Surrogate-model predictions

According to surrogate r2SCAN+rVV10, orthorhombic Ru₅Si₃ (110) deposited on tetragonal BST50 (100) [perovskite (110)] (remark: this method failed a lab check: work of separation) has a work of separation (WoS) of 1.73 J m⁻².
At the surrogate r2SCAN+rVV10 level, cubic MgRh₂O₄ (110) deposited on orthorhombic Ca₂Ga₂O₅ (010) shows a work of separation (WoS) of 1.73 J m⁻².
At the surrogate r2SCAN+rVV10 level, cubic Ir₃Ge₇ (110) deposited on hexagonal barium nickelate (10-10) (remark: this method failed a lab check: work of separation) shows a work of separation (WoS) of 0.82 J m⁻².
At the surrogate r2SCAN+rVV10 level, fcc rhodium (111) deposited on hexagonal cadmium sulfide (0001)A (remark: this method failed a lab check: work of separation) shows a work of separation (WoS) of 2.04 J m⁻².